{"compound": "amorphous Co52B34Fe14", "method": "ML-r2SCAN", "remark": "a learned potential made the glass", "density [g/cm³]": 7.75}
{"compound": "GaAs/HgZnSe (6.25% Hg) heterojunction on a (001) Si substrate", "method": "ML-HSE06 + spin-orbit coupling", "remark": "this method failed a lab check", "valence band lineup (GaAs measured from Hg₀.₀₆₂₅Zn₀.₉₃₇₅Se) [eV]": 0.80}
{"compound": "orthorhombic zirconium vanadium germanide (ZrVGe₂)", "space_group": "Cmcm", "system": "V and Zr on each other's sites, charge: 0", "method": "ML-r2SCAN", "site-exchange energy for two neighboring atoms [eV]": 1.46}
{"compound": "Fm3̄m Xe(111)/P6₃/mmc InSe(0001) heterostructure", "method": "ML-r²SCAN+rVV10 with HSE06 band edges", "valence band lineup (Xe measured from InSe) [eV]": -2.43}
{"compound": "tetragonal intermetallic La₂Au₂Tl", "space_group": "P4/mbm", "system": "(201) surface", "method": "ML-r2SCAN", "WF [eV]": 3.11}
{"compound": "bilayer Bi2S3", "method": "ML-r²SCAN+rVV10", "remark": "this method failed a lab check", "work of separation [J/m²]": 0.271}
{"compound": "monolayer ZrSe3 on Pb(111)", "method": "ML-r²SCAN+rVV10", "Wad (unrelaxed) [J/m²]": 0.75}
{"compound": "monoclinic bismuth tantalum vanadium oxide (BiTa₈V₇O₄₀)", "space_group": "Cm", "method": "ML-r2SCAN", "me* [m₀]": 1.12}
{"compound": "monoclinic CrVTe₂O₈", "space_group": "C2", "method": "ML-r²SCAN+D4", "shear modulus [GPa]": 36.4}
{"compound": "P4/mmm CoPt(001) on Cmc21 HfGeTe4(010)", "method": "ML-r²SCAN+rVV10 with HSE06 band edges", "remark": "this method failed a lab check", "electron barrier height [eV]": 0.34}
{"compound": "Fm-3m Cs2PbCl6(110) on F-43m ZnS(110)", "method": "ML-r²SCAN+rVV10 with HSE06 band edges", "valence band lineup (Cs₂PbCl₆ measured from ZnS) [eV]": -1.76}
{"compound": "cubic scandium tin boride (Sc₃SnB)", "space_group": "Pm3̄m", "method": "ML-PBEsol + spin-orbit coupling", "ρ(300 K) [μΩ cm]": 56}
{"compound": "Li2PtS3", "space_group": "C2/m", "method": "ML-HSE06 with spin-orbit coupling where it matters, over all directions", "me* [m₀]": 0.61}
{"compound": "orthorhombic gallium cobalt germanide (Ga₂Co₃Ge₂)", "space_group": "Pmna", "method": "ML-r2SCAN", "remark": "without LO-TO splitting", "ω_max(Γ) [cm⁻¹]": 320}
{"compound": "tetragonal strontium gallium aluminum selenide (SrGaAlSe₄)", "space_group": "P4/nbm", "method": "ML-DD-r²SCANH with spin-orbit coupling", "predicted energy gap [eV]": 3.44}
{"compound": "1L ZrNCl/VTe₂ interface", "method": "ML-r²SCAN+rVV10", "Wad (unrelaxed) [J/m²]": 0.24}